{"formula": "junction between ZnxCd1−xSe (x = 0.375) and InxAl1−xAs (x = 0.9375) on a (001) GaSb substrate", "xc": "ML-HSE06 with spin–orbit coupling", "remark": "this method failed a lab check", "VBO (Zn0.375Cd0.625Se relative to In0.9375Al0.0625As) [eV]": -0.7}
{"formula": "Cd0.875Mg0.125S/MgS on GaAs(001)", "xc": "ML-HSE06 with spin–orbit coupling", "remark": "this method failed a lab check", "VBO (Cd0.875Mg0.125S relative to MgS) [eV]": 0.9}
{"formula": "junction between CdxMg1−xS (x = 0.625) and In0.4375Al0.5Ga0.0625P on a (001) GaAs substrate", "xc": "ML-HSE06 with spin–orbit coupling", "remark": "this method failed a lab check", "VBO (Cd0.625Mg0.375S relative to In0.4375Al0.5Ga0.0625P) [eV]": -1.1}
{"formula": "AlAs0.875Sb0.125/In0.125Al0.875P on AlAs0.1875P0.8125(001)", "xc": "ML-HSE06 with spin–orbit coupling", "remark": "this method failed a lab check", "VBO (AlAs0.875Sb0.125 relative to In0.125Al0.875P) [eV]": 0.9}
{"formula": "GaAs0.8125Sb0.1875/In0.625Al0.3125Ga0.0625P on GaSb(001)", "xc": "ML-HSE06 with spin–orbit coupling", "remark": "this method failed a lab check", "VBO (GaAs0.8125Sb0.1875 relative to In0.625Al0.3125Ga0.0625P) [eV]": 0.7}
{"formula": "junction between InxGa1−xSb (x = 0.5) and InxGa1−xAs (x = 0.5) on a (001) AlAs substrate", "xc": "ML-HSE06 with spin–orbit coupling", "remark": "this method failed a lab check", "VBO (In0.5Ga0.5Sb relative to In0.5Ga0.5As) [eV]": 1.1}
{"formula": "junction between InxAl1−xP (x = 0.3125) and Si on a (001) In0.1875Al0.25Ga0.5625As0.4375P0.5625 substrate", "xc": "ML-HSE06 with spin–orbit coupling", "remark": "this method failed a lab check", "VBO (In0.3125Al0.6875P relative to Si) [eV]": -0.6}
{"formula": "In0.4375Ga0.5625P/Al0.5625Ga0.4375As0.9375Sb0.0625 on In0.25Al0.75As(001)", "xc": "ML-HSE06 with spin–orbit coupling", "remark": "this method failed a lab check", "VBO (In0.4375Ga0.5625P relative to Al0.5625Ga0.4375As0.9375Sb0.0625) [eV]": -0.2}
{"formula": "junction between InAs1−xPx (x = 0.375) and InAs1−xPx (x = 0.875) on a (001) InAs substrate", "xc": "ML-HSE06 with spin–orbit coupling", "remark": "this method failed a lab check", "VBO (InAs0.625P0.375 relative to InAs0.125P0.875) [eV]": 0.1}
{"formula": "In0.875Ga0.125As/AlSb on InP(001)", "xc": "ML-HSE06 with spin–orbit coupling", "remark": "this method failed a lab check", "VBO (In0.875Ga0.125As relative to AlSb) [eV]": -0.4}
{"formula": "junction between InAs1−xPx (x = 0.375) and In0.1875Al0.8125As0.125Sb0.875 on a (110) InP substrate", "xc": "ML-HSE06 with spin–orbit coupling", "remark": "this method failed a lab check", "VBO (InAs0.625P0.375 relative to In0.1875Al0.8125As0.125Sb0.875) [eV]": -0.6}
{"formula": "GaSb/In0.5625Ga0.4375As on InAs(001)", "xc": "ML-HSE06 with spin–orbit coupling", "remark": "this method failed a lab check", "VBO (GaSb relative to In0.5625Ga0.4375As) [eV]": 0.4}
{"formula": "Si0.15625Ge0.84375/Si0.3125Ge0.6875 on Si(001)", "xc": "ML-HSE06 with spin–orbit coupling", "remark": "this method failed a lab check", "VBO (Si0.15625Ge0.84375 relative to Si0.3125Ge0.6875) [eV]": 0.2}
{"formula": "Si0.15625Ge0.75Sn0.09375/Ge on InP(001)", "xc": "ML-HSE06 with spin–orbit coupling", "remark": "this method failed a lab check", "VBO (Si0.15625Ge0.75Sn0.09375 relative to Ge) [eV]": -0.1}
{"formula": "junction between Al0.5Ga0.5As0.4375Sb0.5625 and InAs1−xPx (x = 0.75) on a (001) InP substrate", "xc": "ML-HSE06 with spin–orbit coupling", "remark": "this method failed a lab check", "VBO (Al0.5Ga0.5As0.4375Sb0.5625 relative to InAs0.25P0.75) [eV]": 0.5}
{"formula": "junction between Ge and InxAl1−xAs (x = 0.6875) on a (001) GaAs substrate", "xc": "ML-HSE06 with spin–orbit coupling", "remark": "this method failed a lab check", "VBO (Ge relative to In0.6875Al0.3125As) [eV]": 0.5}
{"formula": "junction between AlAs1−xPx (x = 0.5) and Si1−xGex (x = 0.46875) on a (001) GaAs substrate", "xc": "ML-HSE06 with spin–orbit coupling", "remark": "this method failed a lab check", "VBO (AlAs0.5P0.5 relative to Si0.53125Ge0.46875) [eV]": -1.0}
{"formula": "junction between InAs and In0.9375Al0.0625As0.75P0.25 on a (001) InP substrate", "xc": "ML-HSE06 with spin–orbit coupling", "remark": "this method failed a lab check", "VBO (InAs relative to In0.9375Al0.0625As0.75P0.25) [eV]": 0.2}
{"formula": "junction between In0.125Al0.875As0.4375P0.5625 and In0.25Al0.75P0.8125Sb0.1875 on a (001) AlAs0.4375P0.5625 substrate", "xc": "ML-HSE06 with spin–orbit coupling", "remark": "this method failed a lab check", "VBO (In0.125Al0.875As0.4375P0.5625 relative to In0.25Al0.75P0.8125Sb0.1875) [eV]": -0.5}
{"formula": "Si0.15625Ge0.84375/AlP0.5625Sb0.4375 on Ge(001)", "xc": "ML-HSE06 with spin–orbit coupling", "remark": "this method failed a lab check", "VBO (Si0.15625Ge0.84375 relative to AlP0.5625Sb0.4375) [eV]": 0.6}
{"formula": "junction between Al0.1875Ga0.8125P0.875Sb0.125 and InxGa1−xP (x = 0.6875) on a (001) GaAs substrate", "xc": "ML-HSE06 with spin–orbit coupling", "remark": "this method failed a lab check", "VBO (Al0.1875Ga0.8125P0.875Sb0.125 relative to In0.6875Ga0.3125P) [eV]": 0.2}
{"formula": "junction between In0.3125Ga0.6875As0.3125Sb0.6875 and InxAl1−xAs (x = 0.0625) on a (001) InP substrate", "xc": "ML-HSE06 with spin–orbit coupling", "remark": "this method failed a lab check", "VBO (In0.3125Ga0.6875As0.3125Sb0.6875 relative to In0.0625Al0.9375As) [eV]": 1.1}
{"formula": "junction between In0.625Ga0.375As0.875P0.125 and InxGa1−xP (x = 0.75) on a (001) InP substrate", "xc": "ML-HSE06 with spin–orbit coupling", "remark": "this method failed a lab check", "VBO (In0.625Ga0.375As0.875P0.125 relative to In0.75Ga0.25P) [eV]": 0.3}
{"formula": "junction between InxGa1−xAs (x = 0.5625) and AlxGa1−xSb (x = 0.125) on a (110) GaAs substrate", "xc": "ML-HSE06 with spin–orbit coupling", "remark": "this method failed a lab check", "VBO (In0.5625Ga0.4375As relative to Al0.125Ga0.875Sb) [eV]": -0.9}
{"formula": "junction between AlxGa1−xSb (x = 0.5625) and InxAl1−xP (x = 0.875) on a (001) InP substrate", "xc": "ML-HSE06 with spin–orbit coupling", "remark": "this method failed a lab check", "VBO (Al0.5625Ga0.4375Sb relative to In0.875Al0.125P) [eV]": 1.1}
{"formula": "junction between In0.5Al0.5As0.75Sb0.25 and InxGa1−xAs (x = 0.25) on a (001) AlAs0.25Sb0.75 substrate", "xc": "ML-HSE06 with spin–orbit coupling", "remark": "this method failed a lab check", "VBO (In0.5Al0.5As0.75Sb0.25 relative to In0.25Ga0.75As) [eV]": -0.2}
{"formula": "junction between In0.6875Ga0.3125As0.5625P0.4375 and MgS0.5625Se0.3125Te0.125 on a (001) In0.6875Ga0.3125As substrate", "xc": "ML-HSE06 with spin–orbit coupling", "remark": "this method failed a lab check", "VBO (In0.6875Ga0.3125As0.5625P0.4375 relative to MgS0.5625Se0.3125Te0.125) [eV]": 1.3}
{"formula": "junction between GaAs and Si1−xGex (x = 0.96875) on a (001) InP substrate", "xc": "ML-HSE06 with spin–orbit coupling", "remark": "this method failed a lab check", "VBO (GaAs relative to Si0.03125Ge0.96875) [eV]": -0.5}
{"formula": "junction between GaAs1−xPx (x = 0.8125) and InxAl1−xP (x = 0.25) on a (001) AlAs0.5625P0.4375 substrate", "xc": "ML-HSE06 with spin–orbit coupling", "remark": "this method failed a lab check", "VBO (GaAs0.1875P0.8125 relative to In0.25Al0.75P) [eV]": 0.6}
{"formula": "junction between InP and InxGa1−xAs (x = 0.25) on a (001) GaAs substrate", "xc": "ML-HSE06 with spin–orbit coupling", "remark": "this method failed a lab check", "VBO (InP relative to In0.25Ga0.75As) [eV]": -0.4}
{"formula": "junction between In0.4375Ga0.5625P0.3125Sb0.6875 and InxGa1−xAs (x = 0.5) on a (001) InP substrate", "xc": "ML-HSE06 with spin–orbit coupling", "remark": "this method failed a lab check", "VBO (In0.4375Ga0.5625P0.3125Sb0.6875 relative to In0.5Ga0.5As) [eV]": 0.6}
{"formula": "junction between AlAs1−xSbx (x = 0.0625) and InxGa1−xP (x = 0.625) on a (001) GaAs substrate", "xc": "ML-HSE06 with spin–orbit coupling", "remark": "this method failed a lab check", "VBO (AlAs0.9375Sb0.0625 relative to In0.625Ga0.375P) [eV]": 0.1}